Neural-network predictions:

Be2BaTe3 in Imm2 by ML-DFT-r2SCAN -> electronic permittivity by r2SCAN 6.67
Ca5(BO3)3Cl in C222_1, no. 20 by ML-DFT-r2SCAN -> electronic permittivity 2.93
Li16Ta2ON8 in R-3, no. 148 by ML-DFT-HSE06 -> electronic permittivity 4.09
La2SiO5 in C2/c, no. 15 by ML-DFT-r2SCAN -> electronic permittivity 3.45
BaVO2 in C2/m, no. 12 by ML-HSE06, on the structure from r2SCAN -> electronic permittivity in HSE06 4.88
PbSm2ZrO7 in Ama2 by ML-DFT-HSE06 -> electronic permittivity 4.39
K3CaHP2O8 in C2/m, no. 12 by ML-DFT-HSE06 -> electronic permittivity 2.44
MnTi2O6 in Pbcn, no. 60 by ML-DFT-HSE06 -> electronic permittivity 6.58
Ba2YMoO6 in C2/m by ML-DFT-HSE06 -> electronic permittivity 4.61
Ca6ScN5 in P6_3/mcm, no. 193 by ML-r2SCAN and HSE06 -> electronic permittivity 5.11
HgGa2S4 in Fd-3m by ML-DFT-r2SCAN -> electronic permittivity 8.2
HfVSn2O6 in R3, no. 146 by ML-DFT-r2SCAN -> electronic permittivity by r2SCAN 5.42
NaYCd2Te4 in P3m1, no. 156 by ML-DFT-r2SCAN -> electronic permittivity by r2SCAN 6.89
Ba5B4SeO14 in P4/mnc by ML-DFT-r2SCAN -> electronic permittivity 3.22
Rb11Cu4Nb5Te20 in P1, no. 1 by ML-r2SCAN and r2SCAN+rVV10 -> electronic permittivity 5.70
RaSiO3 in P2_12_12_1, no. 19 by ML-DFT-HSE06 -> electronic permittivity 2.80
Si4BTe17As8 in P-1, no. 2 by ML-DFT-r2SCAN -> electronic permittivity 11.1
Bi3NiGaS7 in P6_3, no. 173 by ML-r2SCAN and HSE06 -> electronic permittivity 8.7
SbPO5 in Pnma, no. 62 by ML-DFT-r2SCAN -> electronic permittivity by r2SCAN 2.96
YSF in Pbcm, no. 57 by ML-DFT-HSE06 -> electronic permittivity 4.49
NaTlCdF6 in P4_2nm, no. 102 by ML-DFT-HSE06 -> electronic permittivity 2.24
C5H16Cl2O9P2Zn in P-1, no. 2 by ML-DFT-HSE06 -> electronic permittivity 2.37
BUN3 in R3c, no. 161 by ML-DFT-r2SCAN -> electronic permittivity by r2SCAN 10.4
TlPb2BiAsF5 in P3m1, no. 156 by ML-DFT-HSE06 -> electronic permittivity 6.07